These calculated values have been blurred a little, so none is exact

[approximate hybrid DFT (HSE06)] m-HfO2, barium substitutional on hafnium adjacent to a zirconium substitutional on hafnium (remark: the host may rearrange around Ba_Hf–Zr_Hf(0); the host may rearrange around Ba_Hf(0)): binding energy of the complex (> 0 is attractive) for (Ba_{Hf}-Zr_{Hf}) (q = 0) from Ba_{Hf} (q = 0) + Zr_{Hf} (q = 0) = 0.4 eV